Machine-learning estimates, not calculations

Within estimated r2SCAN+rVV10, Fm-3m Ni (111)/P-3m1 La2O2S (0001) (remark: this method failed a lab check: work of separation) is found to have a work of separation of 1.26 J/m².

Within estimated r2SCAN+rVV10, R-3m RbHoSe2 (0001)/R-3m UO2F2 (0001) is found to have a work of separation of 0.4 J/m².

Within estimated r2SCAN+rVV10, P-6m2 NbN(10-11) on P63/mmc Mg(10-11) is found to have a work of separation of 2.22 J/m².

Imm2 Cu2GeTe3(010) on Cmcm SnSe(010) was studied in estimated r2SCAN+rVV10 (remark: this method failed a lab check: work of separation), where its work of separation equals 0.37 J/m².

Within estimated r2SCAN+rVV10, Fm-3m Pb (110)/Fm-3m Au (111) is found to have a work of separation of 1.59 J/m².

Fm-3m SrO(100) on P-43m Cu3VS4(110) was studied in estimated r2SCAN+rVV10, where its work of separation equals 0.92 J/m².

Within estimated r2SCAN+rVV10, Pm-3m VRh3 (100)/P2_1/m TiS3 (001) (remark: this method failed a lab check: work of separation) is found to have a work of separation of 2.58 J/m².

Within estimated r2SCAN+rVV10, P-43m Cu3TaS4 (100)/P-43m Cu3VSe4 (100) is found to have a work of separation of 1.25 J/m².

R-3m CdCN2 (01-12)/Fd-3m MgSc2S4 (100) was studied in estimated r2SCAN+rVV10, where its work of separation equals 0.56 J/m².

the La (001)/ZrSi2 (001) interface was studied in estimated r2SCAN+rVV10 (remark: this method has passed no lab check, and failed one on pairs that react), where its work of separation equals 2.44 J/m².

Pm-3m Ni3Si(111) on P-421m BaSe3(100) was studied in estimated r2SCAN+rVV10 (remark: this method failed a lab check: work of separation), where its work of separation equals 1.83 J/m².

Within estimated r2SCAN+rVV10, R-3m RbLaS2 (10-14)/R-3m KSmS2 (10-14) is found to have a work of separation of 0.97 J/m².

Pm-3m Cu3Au(100) on Fm-3m SrS(100) was studied in estimated r2SCAN+rVV10 (remark: this method failed a lab check: work of separation), where its work of separation equals 1.06 J/m².

Within estimated r2SCAN+rVV10, Cmcm HfGe2 (001)/I4/mmm NbPd3 (101) is found to have a work of separation of 3.33 J/m².

Pm-3n V3Ge (100)/Fm-3m NaF (100) was studied in estimated r2SCAN+rVV10 (remark: this method failed a lab check: work of separation), where its work of separation equals 0.91 J/m².

the Al3Sc (111)/La2O3 (0001) interface was studied in estimated r2SCAN+rVV10 (remark: this method failed a lab check: a work of adhesion's change between two substrates), where its work of separation equals 1.17 J/m².

Within estimated r2SCAN+rVV10, Pnma TiB(210) on Fm-3m Au(100) is found to have a work of separation of 3.06 J/m².

Within estimated r2SCAN+rVV10, P4/mmm CuAu (110)/P4/nmm BiOCl (001) (remark: this method failed a lab check: work of separation) is found to have a work of separation of 0.42 J/m².

Pnma BaCu2S2(101) on P-3m1 Nd2O2S(0001) was studied in estimated r2SCAN+rVV10, where its work of separation equals 0.92 J/m².

Within estimated r2SCAN+rVV10, Pm-3m YPd3 (111)/P-6m2 WC (11-20) is found to have a work of separation of 4.02 J/m².

Pca2_1 CoAsS (010)/F-43m AlAs (110) was studied in estimated r2SCAN+rVV10, where its work of separation equals 1.03 J/m².

P4/mbm V3B2 (110)/Fm-3m Ni (100) was studied in estimated r2SCAN+rVV10, where its work of separation equals 5.72 J/m².

Fm-3m Th (111)/Fm-3m NdN (100) was studied in estimated r2SCAN+rVV10 (remark: this method failed a lab check: work of separation), where its work of separation equals 1.8 J/m².

Fm-3m ThP (100)/P4_2/mnm TiO2 (100) was studied in estimated r2SCAN+rVV10 (remark: this method failed a lab check: work of separation), where its work of separation equals 1.36 J/m².